Compound; Symmetry; System; Method; Remark; Result
a-(Bi₂O₃)₀.₄₉₃(ZrO₂)₀.₅₀₇; -; -; ML-r²SCAN with HSE06's shift; "a learned potential made the glass; this method failed a lab check"; predicted Tauc gap energy E_T 3.34 eV
Ag₃CrTe₂S₂; Cmm2, #35; -; ML-DFT-r2SCAN; -; predicted energy band gap 0.00 eV
PdNi4Cu; P21/m; -; ML-DFT-r2SCAN; -; Drude plasma frequency 5.31 eV
cubic magnesium peroxide; -; Cl-for-O substitution; ML-r²SCAN with HSE06 band edges; further charges may be stable; (0/-) level relative to the valence band maximum 3.26 eV
TiCu₅RhAu₅; P4/nmm, #129; -; ML-DFT-r2SCAN; -; predicted energy band gap 0.00 eV
AuCS; Pca2₁, #29; -; ML-vdW-DF3-opt2; -; E_f 0.16 eV per atom
Er₂CTe; P6₃/mmc, #194; -; ML-DFT-HSE06; 4f levels left out; predicted energy band gap 0.00 eV
Al14VGa7N22; P3m1; neutral N vacancy, N-rich; ML-DFT-r2SCAN; -; ΔE_f 3.97 eV
carbon disulfide (CS₂); I4̄2d, #122; -; ML-DFT-HSE06; -; E_f 0.18 eV per atom
EuSi2 on Si(111), with segregated N; -; -; ML-r²SCAN with HSE06 band edges; this method failed a lab check; electron injection barrier 0.55 eV
Ni(001) on Na2O(111) (antifluorite structure); -; -; ML-r²SCAN+rVV10; this method failed a lab check; work of separation 0.64 J m⁻²
Sr₃Ti₂Ga₁₆Ir₃; Cmcm, #63; neutral Sr-site vacancy, Sr-rich; ML-DFT-r2SCAN; -; ΔE_f 2.81 eV
a-(HfO₂)₀.₇₃₉(SiO₂)₀.₁₇₄(Ta₂O₅)₀.₀₆₅(La₂O₃)₀.₀₂₂; -; -; ML-r²SCAN+rVV10; a learned potential made the glass; energy of formation -3.51 eV per atom
LiN·H₂O; Cmcm, #63; H vacancy diffusion, ion charge: 1, path: the easiest; ML-r²SCAN on a learned potential's paths; -; migration energy ΔE_m 0.42 eV
Sr₂MgSb₂; Cmc2₁, #36; Sm-for-Sr substitution; ML-DFT-HSE06; "further charges may be stable; 4f levels left out"; (+/0) level relative to the valence band maximum 1.37 eV
amorphous Si70Y30 oxynitride with 19% N; -; -; ML-DFT-HSE06; a learned potential made the glass; predicted band gap including tail states 4.79 eV